Surrogate-model predictions for known or invented materials (not calculations)

| formula | symmetry | case | functional | result |
|---|---|---|---|---|
| Ca$_2$CdO$_3$(010) | Cc, monoclinic | - | an ML model of the study of adsorption in HSE06+D4 (starting from r²SCAN's structures) | ΔE_H* (HSE06+D4) -0.3 eV |
| Na3Gd2(BO3)3 | Amm2 | (100) surface | ML-r²SCAN+rVV10 | surface formation energy 1.0 J/m^2 |
| SrLaNb2Se3N3 | R3 | - | ML-HSE06 | estimated E$_g$ 1.6 eV |
| In$_4$SbAs$_3$(011) | P2$_1$/m, monoclinic | - | ML-r²SCAN+rVV10 | surface formation energy 0.6 J/m^2 |